Estimates for ideal, clean interfaces

## Fddd TiSi2(111) on Pm-3m LuPd(100)
ML-predicted r2SCAN+rVV10 results
separation work: 2.99 J/m2

## Ba3As2O8 (01-12) deposited on InS (100)
ML-predicted r2SCAN+rVV10 results
separation work: 0.55 J/m2

## I222 Ag2BaSnS4(100) on P63/mmc SrCuAs(0001)
ML-predicted r2SCAN+rVV10 results
separation work: 1.12 J/m2

## Cmc21 WP2(021) on P63mc MgTe(10-10)
ML-predicted r2SCAN+rVV10 results
remark: this method failed a lab check: work of separation
separation work: 0.81 J/m2

## HfGe2 (010) deposited on IrAs3 (100)
ML-predicted r2SCAN+rVV10 results
remark: this method failed a lab check: work of separation
separation work: 2.06 J/m2

## Au (110) deposited on Ni (100)
ML-predicted r2SCAN+rVV10 results
separation work: 3.22 J/m2

## InAs (110) deposited on AgGaS2 (101)
ML-predicted r2SCAN+rVV10 results
separation work: 0.76 J/m2

## R-3 MnTiO3(0001) on I-42d SiO2(101)
ML-predicted r2SCAN+rVV10 results
separation work: 2.07 J/m2

## Pm-3m YZn(100) on Pnma Ni3B(001)
ML-predicted r2SCAN+rVV10 results
separation work: 4 J/m2

## Mo3B2 (201) deposited on CrSi2 (10-10)
ML-predicted r2SCAN+rVV10 results
remark: this method failed a lab check: work of separation
separation work: 4.46 J/m2

## NaYS2 (0001) deposited on YOF (0001)
ML-predicted r2SCAN+rVV10 results
separation work: 0.42 J/m2

## LaRu2 (110) deposited on GdAlO3 (001)
ML-predicted r2SCAN+rVV10 results
remark: this method failed a lab check: work of separation
separation work: 2.01 J/m2

## Ti3InN (111) deposited on Hf2Ge (112)
ML-predicted r2SCAN+rVV10 results
separation work: 3.52 J/m2

## ZnO (10-10) deposited on MgI2 (01-11)
ML-predicted r2SCAN+rVV10 results
separation work: 0.92 J/m2

## P63/mmc Mo2GaC(0001) on P-3m1 Sc2C(0001)
ML-predicted r2SCAN+rVV10 results
separation work: 3.68 J/m2

## I4/mmm In(101) on Fm-3m SrF2(110)
ML-predicted r2SCAN+rVV10 results
remark: this method failed a lab check: work of separation
separation work: 0.36 J/m2

## cubic CuI (111)B deposited on Sb2TeSe2 (0001)
ML-predicted r2SCAN+rVV10 results
separation work: 0.28 J/m2

## Pd (001)/N-terminated Ta2N (−12−11) interface
ML-predicted r2SCAN+rVV10 results
remark: this method has passed no lab check, and failed one on pairs that react
ideal work of separation (W_sep): 3.99 J/m2

## ZrSi2 (021) deposited on ThCl4 (100)
ML-predicted r2SCAN+rVV10 results
remark: this method failed a lab check: work of separation
separation work: 0.32 J/m2

## BAs (110) deposited on Nb2O5 (100)
ML-predicted r2SCAN+rVV10 results
separation work: 1.31 J/m2

## SrZrN2 (10-14) deposited on RbTmS2 (10-14)
ML-predicted r2SCAN+rVV10 results
separation work: 0.88 J/m2

## Pm-3m LuMg(100) on P63/mcm Ta5N6(10-10)
ML-predicted r2SCAN+rVV10 results
separation work: 5 J/m2

## R-3m BaNiF6(10-10) on Pca21 ZrO2(100)
ML-predicted r2SCAN+rVV10 results
separation work: 0.66 J/m2

## P4/mbm Nb3Si2(100) on I4/mmm HfH2(101)
ML-predicted r2SCAN+rVV10 results
separation work: 2.84 J/m2